Estimates from a network trained on simulations:

[ML-r2SCAN+rVV10] Rb2NaTbCl6 (Fm-3m) (remark: without LO-TO splitting): highest-frequency Γ mode without LO–TO splitting = 309 1/cm
[ML-r2SCAN+U] BaFe₂F₇ (No. 14): estimated band gap = 0.85 eV
[ML-r2SCAN] Zr₄Cu₂V₃ (No. 164): estimated band gap = 0.00 eV
[ML-RPBE] Mg₁₇S₁₅(310) (No. 221): sulfur adsorption energy calculated with the RPBE functional = -1.75 eV
[ML-RPBE] Ag2InAlTe4 (I-4), (110) surface: CO adsorption energy using the revised PBE functional of Hammer, Hansen and Nørskov = -0.26 eV
[ML-r2SCAN+rVV10 with HSE06 band edges] SiS₂ (No. 186), P-on-Si substitution (P_Si), in the growth environment that most promotes this defect (remark: further charges may be stable): energy of defect formation with the Fermi level at the gap centre = 0.61 eV
[ML-HSE06] AgZn(CO₃)(OH) (No. 147), (011̄1) facet, from the bulk band edges: IP = 7.07 eV
[ML-r2SCAN] NiSi₂/6H-SiC (0001) contact: interfacial energy σ = 1.57 J/m2